Machine-learning estimates, not calculations

estimated HSE06 predicts that F replacing an O atom beside a Be atom occupying an In site in crystalline InGaZnO4, with Ga and Zn ordered in rows has a binding energy when E_F lies at mid-gap of 0.85 eV.

surrogate HSE06 gives the Se_F-V_Ca pair in fluorite CaF2 (remark: shallow levels aren't counted) an energy of the +1/0 transition above the valence band top of 2.75 eV.

estimated r2SCAN predicts that Mg migration by the vacancy mechanism in NiSi (Pnma) (orthorhombic, on Si's site, paired with a vacancy of Si) has a migration enthalpy of 1.95 eV.

estimated r2SCAN predicts that Te migration by the interstitial mechanism in BAs (F-43m) (zinc-blende, charge 0) has a migration barrier of 1.56 eV.

ML-estimated HSE06 gives a cobalt atom at an interstitial site beside nitrogen replacing an oxygen atom in cassiterite (SnO2) a complex binding energy, N_O(0) + Co_i(+2) → N_O–Co_i(+2) of 0.65 eV.

surrogate r2SCAN meta-GGA predicts that migration of the vanadium interstitial in cuprite Cu₂O (q=+4) has a migration barrier of 0.92 eV.

ML-HSE06 predicts that Pd interstitial, q = +1 in WSe2 (bulk 2H) has a long-range migration barrier of 0.81 eV.

surrogate HSE06 gives a nearest-neighbor pair of a Mg_Al substitution and an I atom occupying an O site in alpha-Al2O3 (remark: shallow levels aren't counted) a transition level above valence band (+4/+2) of 0.39 eV.

estimated HSE06 predicts that a nearest-neighbor pair of B at a Si site and Au substituting for C in 4H-SiC has a binding energy when E_F lies at the conduction band's bottom of -0.19 eV.

ML-HSE06 gives interstitial F beside Y at a Ga site in wurtzite GaN (remark: shallow levels aren't counted) a 0/-1 thermodynamic level (from VBM) of 0.63 eV.

ML-predicted HSE06 predicts that the nearest-neighbour pair of the Na-on-Ce substitution and Be on the Ce sublattice in ceria (CeO2) has a complex binding energy for total charge -5 of -0.28 eV.

surrogate hybrid DFT (HSE06) predicts that the vanadium interstitial neighboring a substitutional silicon impurity at the gallium site in CuAu-type In0.5Ga0.5As (ordered alloy phase) has a complex binding energy (Si_Ga^• + vanadium_i^• ⇌ (Si_Ga–vanadium_i)^••, > 0 is attractive) of -0.18 eV.

ML-HSE06 predicts that substitutional Te on the N site with a single Zr atom replacing Si as its nearest neighbour in β-Si3N4 (remark: shallow levels aren't counted) has a transition level above valence band (-2/-3) of 5.64 eV.

estimated HSE06 predicts that Ga on As's site next to Na on Ga's site in zinc-blende GaAs (remark: shallow levels aren't counted) has a depth of the -1/-2 level below the CBM of 0.53 eV.

ML-estimated HSE06 gives a Na interstitial beside substitutional C on the O sublattice in HfZrO4 (Pc) (an ordered alloy) a defect-pair binding energy for C_O(+6) + Na_i(+1) → C_O–Na_i(+7) of -0.55 eV.

surrogate HSE06 predicts that interstitial As in the +5 charge state in tetragonal SrTiO3 has a hopping barrier for long-range diffusion of 1.88 eV.